Q: What does ML-r2SCAN+rVV10 give for glassy Al₁₃.₂Mg₁₂.₇In₁₁.₄Zn₆.₆O₅₆.₁ (remark: a learned potential made the glass)?
A: The formation energy E_f is -2.5 eV/atom.

Task: estimate the ML-r²SCAN result for BiCrSe₂ (space group P2/c).
Answer: intraband plasma frequency 4.4 eV

Task: estimate the ML-r2SCAN+rVV10 with HSE06 band edges result for cubic BaF₂(111) grown on cubic ZnGa₂O₄(100).
Answer: band offset VBM(BaF₂) − VBM(ZnGa₂O₄) -1.7 eV

Q: What does ML-r2SCAN with HSE06 band edges give for a PdTe₂/ZnO(0001) Schottky junction (remark: this method failed a lab check)?
A: The Schottky barrier Φ_n is -0.5 eV.

Task: estimate the ML-HSE06 with spin-orbit coupling where it matters, over all directions result for Sc2CrO6 (space group C2/c).
Answer: electron band mass 5 mₑ

Task: estimate the ML-HSE result for Cs₆Ta₅ReOCl₂F₃₂ (space group P1).
Answer: predicted band-gap energy 2.9 eV

Q: What does ML-HSE give for Te on Bi's site in Bi2S3 (space group Pnma) (remark: further charges may be stable)?
A: The (1+/0) thermodynamic transition level above the valence band edge is 1.6 eV.

Q: What does ML-r2SCAN+U give for NiAs₂O₆ (space group P3̄1m) (300 K)?
A: The lattice thermal conductivity without isotope scattering is 23 W/(m·K).

Task: estimate the ML-r2SCAN+rVV10 result for tetragonal Cu₂CdSiTe₄(110) on a trigonal HfS₂(0001) substrate (remark: this method failed a lab check).
Answer: work of separation 0.2 J m⁻²

Q: What does ML-r²SCAN give for amorphous Ba60Sb32W8 oxide (remark: a learned potential made the glass)?
A: The static k value is 13.

Task: estimate the ML-r2SCAN+rVV10 result for Ag₂SnBr₄Cl₂ (space group C2/m).
Answer: ΔH_f -0.7 eV/atom

Task: estimate the ML-r²SCAN result for Ga as a dilute alloying solute in vanadium (space group P6₃/mmc).
Answer: solution enthalpy referenced to the pure solute element -1.0 eV

Task: estimate the ML-r2SCAN, quasi-harmonic to first order result for Hf₃BC₂ (space group Pmc2₁).
Answer: r²SCAN orientation-averaged coefficient of linear thermal expansion at room temperature 6 ppm/K

Task: estimate the ML-r²SCAN result for TiCuAuAl (space group F4̄3m).
Answer: predicted band-gap energy 0.0 eV

Task: estimate the ML-r2SCAN with HSE06 band edges result for a Rh₂Sb/AlGaN₂(101̄0) Schottky junction (remark: this method failed a lab check).
Answer: Schottky barrier Φ_n 2.2 eV

Q: What does ML-HSE06 with spin-orbit coupling where it matters, over all directions give for TlIn₅S₈ (space group C2/m)?
A: The electron band mass is 0.5 mₑ.

Task: estimate the ML-r2SCAN+rVV10 result for SnS₂ monolayer in contact with Al(100).
Answer: rigid work of separation 7.5 J m⁻²

Task: estimate the ML-HSE result for the (101̄) Ca₆S₅Se surface (space group C2/m) (from the bulk band edges).
Answer: E_vac − E_VBM 5.3 eV

Task: estimate the ML-RPBE result for the (100) BeIn₂Te₄ surface (space group I4̄).
Answer: energy of hydrogen adsorption with the revised Perdew–Burke–Ernzerhof (RPBE) functional 0.7 eV

Task: estimate the ML-r²SCAN result for an Y₅Si₃/β-Ga₂O₃(2̄01) Schottky junction.
Answer: areal energy density of the interface -4.7 J m⁻²

Q: What does ML-r²SCAN give for a La₃In/AlP(001) Schottky junction?
A: The areal energy density of the interface is -1.2 J m⁻².

Q: What does ML-r2SCAN and r2SCAN+rVV10 give for SnSrSe₂ (space group R3̄m)?
A: The high-frequency relative permittivity is 9.

Q: What does ML-r²SCAN give for glassy Si₂₇Mg₉.₅O₆₃.₅ (remark: a learned potential made the glass)?
A: The energy of formation is -2.9 eV/atom.

Task: estimate the ML-GGA-PBEsol result for monoclinic hafnium tetrafluoride.
Answer: ΔH_f -3.7 eV/atom